Estimates for ideal, clean interfaces

{"compound": "P63/mcm Zr5Al3C(10-10) on P-4m2 AlInP2(112) [zincblende (110)]", "method": "ML-estimated r2SCAN+rVV10", "remark": "this method failed a lab check: work of separation", "interfacial work of separation [J/m2]": 2.14}
{"compound": "Cu (100)/NdZn (110) stack", "method": "ML-estimated r2SCAN+rVV10", "interfacial work of separation [J/m2]": 2.6}
{"compound": "P6/mmm TaB2(0001) on R-3c Cr2O3(01-12)", "method": "ML-estimated r2SCAN+rVV10", "remark": "this method failed a lab check: work of separation", "interfacial work of separation [J/m2]": 3.28}
{"compound": "β-W (110)/monoclinic MoO₂ (101̄) stack", "method": "ML-estimated r2SCAN+rVV10", "interfacial work of separation [J/m2]": 3.04}
{"compound": "Im-3m Mo(111) on P63/mmc Ti(0001)", "method": "ML-estimated r2SCAN+rVV10", "interfacial work of separation [J/m2]": 5.26}
{"compound": "LaSn₃ (111)/K₂S (111) stack", "method": "ML-estimated r2SCAN+rVV10", "remark": "this method failed a lab check: work of separation", "interfacial work of separation [J/m2]": 0.28}
{"compound": "Fd-3m ScNi2(110) on Im-3 IrAs3(110)", "method": "ML-estimated r2SCAN+rVV10", "remark": "this method failed a lab check: work of separation", "interfacial work of separation [J/m2]": 3.49}
{"compound": "Fm-3m Co2FeAl(100) on I4/mmm TiH2(101)", "method": "ML-estimated r2SCAN+rVV10", "interfacial work of separation [J/m2]": 3.74}
{"compound": "NbSe₃ (001)/Sr₂Nb₂O₇ (010) stack", "method": "ML-estimated r2SCAN+rVV10", "remark": "this method failed a lab check: work of separation", "interfacial work of separation [J/m2]": 0.33}
{"compound": "Rh (110)/Ca₂Ta₂O₇ (110) stack", "method": "ML-estimated r2SCAN+rVV10", "remark": "this method failed a lab check: work of separation", "interfacial work of separation [J/m2]": 1.19}
{"compound": "P63/mmc La(0001) on R-3 BaSnF6(11-20)", "method": "ML-estimated r2SCAN+rVV10", "remark": "this method failed a lab check: work of separation", "interfacial work of separation [J/m2]": 3.41}
{"compound": "NiGe (001)/TaO₂ (101) stack", "method": "ML-estimated r2SCAN+rVV10", "interfacial work of separation [J/m2]": 1.62}